ML estimates for known or invented materials (not simulated directly):

Q: What does ML-r2SCAN+U give for the (0001) surface of Mn2HfO6 (space group P-31m) (from the bulk band edges)?
A: The ionization potential (IP) is 8.53 eV.

Q: What does ML-HSE06 give for CeVO$_{4}$Cl(001) (space group C2/m) (from the bulk band edges)?
A: The ionization potential (IP) is 8.82 eV.

Task: estimate the ML-HSE06 result for the (010) surface of YZrNbO6 (space group Pban) (from the bulk band edges).
Answer: ionization potential (IP) 8.45 eV

Q: What does ML-r²SCAN give for SrLa$_{12}$Sn$_{2}$TcO$_{24}$(11$\bar{1}$) (space group P1) (from the bulk band edges)?
A: The ionization potential (IP) is 3.48 eV.

Task: estimate the ML-HSE06 result for BaHgSnTe$_{4}$(110) (space group Ama2) (from the bulk band edges).
Answer: ionization potential (IP) 5.70 eV

Q: What does ML-HSE06 give for Rb$_{2}$MnSe$_{2}$S(010) (space group P$\bar{1}$) (from the bulk band edges)?
A: The ionization potential (IP) is 4.28 eV.

Q: What does ML-r2SCAN+rVV10 give for BaHg$_{2}$Zn$_{2}$S$_{5}$(011) (space group P222$_{1}$) (from the bulk band edges)?
A: The ionization potential (IP) is 5.54 eV.

Q: What does ML-HSE06 give for BaLaCoO$_{4}$(011) (space group P2$_{1}$2$_{1}$2$_{1}$) (from the bulk band edges)?
A: The ionization potential (IP) is 5.04 eV.